Surrogate-model predictions

Within surrogate r2SCAN+rVV10, Im-3m Cs(110) on P6/mmm TaB2(0001) is found to have an interface separation energy of 1.31 J m⁻².
monoclinic Pt₃Si (110) on tetragonal IrO₂ (101) was studied in surrogate r2SCAN+rVV10, where its interface separation energy equals 2.78 J m⁻².
Within surrogate r2SCAN+rVV10, rhombohedral Bi (011̄2) on rhombohedral Ni₃C (011̄2) is found to have an interface separation energy of 2.49 J m⁻².
hexagonal C (0001) on tetragonal Ta₅Ge₃ (101) was studied in surrogate r2SCAN+rVV10, where its interface separation energy equals 1.07 J m⁻².
Within surrogate r2SCAN+rVV10, cubic LiI (111) on orthorhombic Ag₂O₃ (110) is found to have an interface separation energy of 1.44 J m⁻².
orthorhombic Cu₃Al (100) on orthorhombic BaCl₂ (001) was studied in surrogate r2SCAN+rVV10 (remark: this method failed a lab check: work of separation), where its interface separation energy equals 0.46 J m⁻².
Within surrogate r2SCAN+rVV10, the Nb₂O₅ (110)–Mg (0001) interface (remark: this method failed a lab check: a work of adhesion's change between two substrates) is found to have a work of interfacial separation per unit area of 1.48 J m⁻².
tetragonal CaZnF₄ (001) on cubic FeS₂ (100) was studied in surrogate r2SCAN+rVV10, where its interface separation energy equals 1.23 J m⁻².
cubic Mo₃Si (110) on tetragonal SnO₂ (110) was studied in surrogate r2SCAN+rVV10 (remark: this method failed a lab check: work of separation), where its interface separation energy equals 2.71 J m⁻².
Within surrogate r2SCAN+rVV10, tetragonal Gd₂BiO₂ (001) on tetragonal ZnGa₂Te₄ (100) (remark: this method failed a lab check: work of separation) is found to have an interface separation energy of 1.57 J m⁻².
Within surrogate r2SCAN+rVV10, hexagonal ThNi₂ (0001) on cubic BeSe (100) (remark: this method failed a lab check: work of separation) is found to have an interface separation energy of 1.87 J m⁻².
Within surrogate r2SCAN+rVV10, hexagonal Mo₂GaC (0001) on cubic SrF₂ (111) (remark: this method failed a lab check: work of separation) is found to have an interface separation energy of 0.7 J m⁻².
Within surrogate r2SCAN+rVV10, cubic SrCl₂ (111) on cubic AlSb (111)A is found to have an interface separation energy of 0.3 J m⁻².
Within surrogate r2SCAN+rVV10, cubic NdZn (111) on W (100) [Im3̄m] is found to have an interface separation energy of 3.68 J m⁻².
Fddd TiGe2(010) on P6/mmm ScB2(0001) was studied in surrogate r2SCAN+rVV10, where its interface separation energy equals 3.33 J m⁻².
Within surrogate r2SCAN+rVV10, the rutile-structured GeO₂ (100)–Ce (001) interface (remark: this method failed a lab check: a work of adhesion's change between two substrates) is found to have a work of interfacial separation per unit area of 4.19 J m⁻².